Within ML-r2SCAN+rVV10, C₁₆H₁₆N₄O (P1̄) is found to have a predicted direct band gap of 3.1 eV.

Gd4Se3S3O18 (P63/m) was studied in ML-DFT-HSE06, where its predicted direct band gap equals 5.9 eV.

RaSn(BO₃)₂ (R3̄) was studied in ML-r2SCANh, where its predicted direct band gap equals 5.7 eV.

Ge₃Sb₄O₁₂ (I4̄3d) was studied in ML-DFT-HSE06, where its predicted direct band gap equals 4.9 eV.

Within ML-r2SCAN+rVV10, Na₃Ba₃BiAs₂ (P6̄2m) is found to have a predicted direct band gap of 1.1 eV.

FrCsRb₂Mg₂O₄ (P1̄) was studied in ML-DFT-HSE06, where its predicted direct band gap equals 3.5 eV.

Cs₂Ga₂As₂O₇ (Imm2) was studied in ML-DFT-r2SCAN, where its predicted direct band gap equals 4.2 eV.

Within ML-DFT-HSE06, Be₈Al₂Ga₁₄SiO₃₄ (P2₁) is found to have a predicted direct band gap of 5.4 eV.

KBiO₂ (C2/c) was studied in ML-DFT-HSE06, where its predicted direct band gap equals 2.9 eV.

TbTmBi4Br2O8 (Pmmn) was studied in ML-DFT-r2SCAN (remark: 4f levels left out), where its predicted direct band gap equals 2.0 eV.

LaAlBi₄O₉ (Pnma) was studied in ML-DFT-r2SCAN, where its predicted direct band gap equals 2.3 eV.

Within ML-r2SCAN+U, TiVFe₂Ag₂O₈ (P1̄) is found to have a predicted direct band gap of 1.1 eV.

La(CO3)F (P-62m) was studied in ML-DFT-r2SCAN, where its predicted direct band gap equals 5.0 eV.

Within ML-DFT-HSE06, Pd(BF₄)F (P4/n) is found to have a predicted direct band gap of 3.5 eV.

K₄SrF₆ (R3̄c) was studied in ML-DFT-HSE06, where its predicted direct band gap equals 8.2 eV.

Na₆GeI₈ (Fm3̄m) was studied in ML-r2SCAN+rVV10, where its predicted direct band gap equals 3.3 eV.

Tl₂MgI₈ (C2/m) was studied in ML-r2SCAN+rVV10, where its predicted direct band gap equals 1.2 eV.

Within ML-DFT-HSE06, RbTiIO6 (P312) is found to have a predicted direct band gap of 3.8 eV.

Within ML-DFT-HSE06, KMg₂(BF₄)F₄ (P2₁/m) is found to have a predicted direct band gap of 9.2 eV.

AgBaBiSe₃ (Cmcm) was studied in ML-r2SCAN+rVV10, where its predicted direct band gap equals 1.1 eV.

Within ML-DFT-HSE06, SbPSe3 (P21/c) is found to have a predicted direct band gap of 2.1 eV.

Within ML-r2SCAN+rVV10, C₁₈H₂₈Cl₄N₄O₁₀S₂Cd (P1̄) is found to have a predicted direct band gap of 3.6 eV.

CsAg₂Cl₃ (Cmcm) was studied in ML-DFT-HSE06, where its predicted direct band gap equals 3.6 eV.

Al2(P2O5)(PO3)2 (Pc) was studied in ML-DFT-r2SCAN, where its predicted direct band gap equals 5.1 eV.